This document contains no calculations or measurements, only machine-learned estimates of what each named method would give. Some random noise has been added.

For a system consisting of GaP (F-43m) containing the H_P substitutional defect and the Ti_i defect as nearest neighbours, the estimated HSE06 defect-pair binding energy (all species neutral, positive for attraction) is about 2.7 eV.
For the binding energy (separated minus paired, all defects neutral) for substitutional Cl paired with one Zr atom in place of a host Si atom at nearest-neighbour distance in silicon, the estimated HSE06 value is 2.5 eV.
We report the estimated HSE06 defect binding energy (pair and separate parts all uncharged, positive means bound) for Ti at a site normally held by Si adjacent to Zr substituting for Si in Si as 2.24 eV.
Here the pairing energy (isolated neutral defects minus neutral pair, positive if bound) for an interstitial Nb atom directly beside interstitial Co in bulk 2H-MoS2 is given by estimated HSE06 as 1.37 eV.
